Estimates, from a fitted model

Columns: ML-estimated band gap [eV]; ML-estimated linear thermal expansion coefficient [10⁻⁶/K]
CaSnGeO5 [C2/c] | 4.41 7.9
BaAl7CoC7N7 | 3.19 5.9
titanium tantalum iridium germanide (Ti0.05Ta0.95IrGe) | 1.53 5.6
KLaGeSe4 | 2.46 18.8
barium cerium samarium oxide (BaCe0.95Sm0.05O3) | 3.98 8.8
potassium zirconium fluoride (K3ZrF7) | 7.91 28.5
cobalt magnesium oxide (Co1.8Mg0.2O3) [C2/m] | 1.23 8.9
CAs3N2Cl13 | 3.95 34.2